Estimated by a model fitted to DFT

| Crystal | Symmetry | System | Method | Remark | Transition level (5+/3+) above E$_{v}$ [eV] |
|---|---|---|---|---|---|
| β-Ga$_{2}$O$_{3}$ | C2/m | Zr$_{\mathrm{Ga}}$-Se$_{\mathrm{O}}$ | estimated DFT-HSE06 | shallow levels aren't counted | 0.48 |